Estimated by a model fitted to DFT

| Formula | Functional | Remark | Interfacial work of separation [J/m2] |
|---|---|---|---|
| Zr3Al3C5(0001) grown on CdSnAs2(110) | ML-r2SCAN+rVV10 | this method failed a lab check: work of separation | 1.73 |
| Na(110) on YF3(001) (β-YF3 structure) | ML-r2SCAN+rVV10 | this method failed a lab check: a work of adhesion's change between two substrates | 0.66 |
| V(110) on LiNbO3(11−20) (lithium niobate structure) | ML-r2SCAN+rVV10 | this method failed a lab check: a work of adhesion's change between two substrates | 2.99 |
| CuAl2(211) grown on Zn(0001) | ML-r2SCAN+rVV10 | - | 1.66 |